Estimates, from a fitted model

# ML-estimated thermal conductivity [W/m·K]; ML-estimated Debye characteristic temperature [kelvin]; ML-estimated thermal expansion coefficient α [10⁻⁶ K⁻¹]
GeO3Sn 10 320 13.2
MnCo2O5 (space group No. 62) 6.9 550 9.1
Rh0.85Ir0.15Br3 1.3 150 22.9
Os2Sn2Al5Ce2 3.3 280 11.4
chlorine monofluoride 1.8 170 43.4
Sb5O9 4.7 380 8.9
Zn4MgSeS4 3.8 320 7.1
Cs2CuI3 0.42 110 34.7